Estimates from a network trained on simulations for possibly hypothetical materials

## monoclinic Zn₂₀Pd₉Pt₉ in No. 10
ML-r2SCAN meta-GGA results
E: 149 GPa

## tetragonal NbIr₃Ag₂ in No. 123
ML-r2SCAN meta-GGA results
E: 213 GPa

## cubic Sc₄VAu₃ in No. 229
ML-r2SCAN meta-GGA results
E: 110 GPa

## MgAgHg in I4mm
ML-r2SCAN meta-GGA results
E: 60 GPa

## LaZrB2C in R3m
ML-r2SCAN meta-GGA results
E: 252 GPa

## tetragonal GdZnPO in No. 111
ML-r2SCAN meta-GGA results
E: 124 GPa

## monoclinic Sm₂LuAu₃As₄ in No. 13
ML-r2SCAN meta-GGA results
E: 89 GPa

## TiAlV28W2 in R3
ML-r2SCAN meta-GGA results
E: 125 GPa

## tetragonal LiZn₂InTe₄ in No. 82
ML-r2SCAN+rVV10 results
E: 45.2 GPa

## monoclinic GaCuSi₂O₄ in No. 5
ML-r2SCAN meta-GGA results
E: 72 GPa

## tetragonal Sc₃Ga₄PtS₄ in No. 122
ML-r2SCAN meta-GGA results
E: 118 GPa

## orthorhombic Tl₃MoO₄ in No. 59
ML-r2SCAN meta-GGA results
E: 22.8 GPa

## MgCdSe2 in R3m
ML-r2SCAN+rVV10 results
E: 42.7 GPa

## orthorhombic Cr₃Co₃B₄ in No. 38
ML-r2SCAN+D4 results
E: 402 GPa

## orthorhombic tin(II) chloride fluoride in No. 62
ML-r2SCAN meta-GGA results
E: 25.5 GPa

## Rb2AlTe2 in P21/c
ML-r2SCAN+rVV10 results
E: 17.3 GPa